Machine-learning estimates, not calculations

iridium monosilicide (010) [Pnma]/rhodium(110) [Fm-3m] by ML-predicted r²SCAN+rVV10 -> work of separation (WoS) 4.26 J/m^2
hafnium carbide (100) [Fm-3m]/tellurium dioxide (101) [P41212] by ML-predicted r²SCAN+rVV10 (remark: this method failed a lab check: work of separation) -> work of separation (WoS) 1.58 J/m^2
ruthenium aluminide (100) [Pm-3m]/K2MgH4(001) [I4/mmm] by ML-predicted r²SCAN+rVV10 (remark: this method failed a lab check: work of separation) -> work of separation (WoS) 1.34 J/m^2
tantalum digermanide (10-10) [P6222]/calcium tungstate (112) [I41/a] by ML-predicted r²SCAN+rVV10 (remark: this method failed a lab check: work of separation) -> work of separation (WoS) 1.13 J/m^2
scandium monogermanide (111) [Cmcm]/zirconium diboride (0001) [P6/mmm] by ML-predicted r²SCAN+rVV10 -> work of separation (WoS) 3.33 J/m^2
NbPd3(001) [I4/mmm]/tetrairon nitride (111) [Pm-3m] by ML-predicted r²SCAN+rVV10 -> work of separation (WoS) 4.61 J/m^2
Ag(111) on Sb2O3(100) (valentinite structure) by ML-predicted r²SCAN+rVV10 (remark: this method failed a lab check: a work of adhesion's change between two substrates) -> interfacial cleavage energy 0.34 J/m^2
V3B2(110) [P4/mbm]/silver sulfate (011) [Fddd] by ML-predicted r²SCAN+rVV10 (remark: this method failed a lab check: work of separation) -> work of separation (WoS) 2.65 J/m^2
YGa2(0001) [P6/mmm]/ScPt3(111) [Pm-3m] by ML-predicted r²SCAN+rVV10 -> work of separation (WoS) 3.43 J/m^2
C2/c LiTa3O8(110) on P-3m1 Ba5Nb4O15(0001) by ML-predicted r²SCAN+rVV10 -> work of separation (WoS) 0.49 J/m^2
zirconium carbide (100) [Fm-3m]/germanium(111) [Fd-3m] by ML-predicted r²SCAN+rVV10 (remark: this method failed a lab check: work of separation) -> work of separation (WoS) 2.09 J/m^2
sodium azide (01-12) [R-3m]/AlInN2(100) [Pmc21] [wurtzite (11-20)] by ML-predicted r²SCAN+rVV10 -> work of separation (WoS) 0.74 J/m^2
tantalum iridium telluride (001) [Pmn21]/sodium(110) [Im-3m] by ML-predicted r²SCAN+rVV10 -> work of separation (WoS) 0.87 J/m^2
Pm-3m SrHg(100) on F-43m GaP(100) by ML-predicted r²SCAN+rVV10 (remark: this method failed a lab check: work of separation) -> work of separation (WoS) 2.38 J/m^2
Cmcm ZrSi(111) on C2/m CuAl(11-2) by ML-predicted r²SCAN+rVV10 -> work of separation (WoS) 2.62 J/m^2
Mo5Ge3(100) [I4/mcm]/zirconia(001) [P42/nmc] by ML-predicted r²SCAN+rVV10 (remark: this method failed a lab check: work of separation) -> work of separation (WoS) 1.52 J/m^2